Estimates, from a fitted model

# ML-estimated Young's modulus [GPa]; ML-estimated thermal conductivity κ [W m⁻¹ K⁻¹]; ML-estimated shear modulus [GPa]; ML-estimated highest phonon frequency [meV]; ML-estimated mean atomic volume [Å^3]
Rb2RhC2 is 38.1, 2.59, 14, 240, 26.0
Nb8.38Co4.62 is 197, 14.2, 68, 39, 15.33
Ca3Ga0.76Al0.19O0.94 is 79, 5.9, 32, 40, 22.7
LaSe3 (Pm-3m) is 68, 10.2, 28, 27, 25.7
Be12C is 313, 68, 150, 120, 7.92
ScFe is 113, 21.6, 43, 32, 16.26
MnCrSb is 100, 5.8, 38, 29, 17.78
Ga1.49Ag0.51Se2.95 is 54, 1.14, 20, 34, 24.5
Tm0.95Gd0.05 is 71, 9.3, 29, 18, 30.2
Zr4Co4Si7 is 274, 9.2, 110, 56, 14.30
HoFe4Ni8 is 196, 24.9, 74, 40, 12.53
Dy2SnO is 111, 10.2, 44, 44, 21.5
Mn2TlGa is 99, 10.4, 38, 28, 17.20
CW0.6Zr0.4 is 443, 25.6, 190, 87, 11.14
K3B3H16N2 is 19.1, 1.91, 7.8, 320, 10.97